Surrogate-model predictions (not simulated directly):

## Mg4PdPtSi2 (P-6m2)
ML-r2SCAN results
electron-phonon resistivity at 300 K: 11.9 micro-ohm cm

## SrPdCu (No. 187)
ML-r2SCAN results
electron-phonon resistivity at 300 K: 6.6 micro-ohm cm

## Zr6As5O (C2/m)
ML-r2SCAN results
electron-phonon resistivity at 300 K: 65 micro-ohm cm

## Hf₇MgGa₂N₄ (No. 217)
ML-PBEsol results
electron-phonon resistivity at 300 K: 58 micro-ohm cm

## Ba₂Sc₁₄ZnGa₁₁Ag₁₀ (No. 225)
ML-r2SCAN results
electron-phonon resistivity at 300 K: 100 micro-ohm cm

## AcSb₂S (No. 63)
ML-r2SCAN results
electron-phonon resistivity at 300 K: 25.5 micro-ohm cm

## FeCu₄Rh₃ (No. 221)
ML-PBEsol+SOC results
electron-phonon resistivity at 300 K: 10.1 micro-ohm cm

## CaAuSi₆ (No. 123)
ML-r2SCAN results
electron-phonon resistivity at 300 K: 37.2 micro-ohm cm

## Hf₃Ta₃GaB₈Mo₉ (No. 46)
ML-r2SCAN results
electron-phonon resistivity at 300 K: 38.9 micro-ohm cm

## YHfGe₄ (No. 38)
ML-r2SCAN results
electron-phonon resistivity at 300 K: 26.7 micro-ohm cm

## In₅Sn₄Bi₂ (No. 12)
ML-r2SCAN results
electron-phonon resistivity at 300 K: 52 micro-ohm cm

## Dy₂PtAu (No. 225)
ML-r2SCAN results
electron-phonon resistivity at 300 K: 17.6 micro-ohm cm

## YCaCu₄ (No. 216)
ML-r2SCAN results
electron-phonon resistivity at 300 K: 17.2 micro-ohm cm

## Hf₂Zn₂N (No. 164)
ML-r2SCAN results
electron-phonon resistivity at 300 K: 24.3 micro-ohm cm

## InSnPd₂Pb (No. 5)
ML-r2SCAN results
electron-phonon resistivity at 300 K: 20.5 micro-ohm cm

## HfScC (No. 216)
ML-r2SCAN results
electron-phonon resistivity at 300 K: 34.7 micro-ohm cm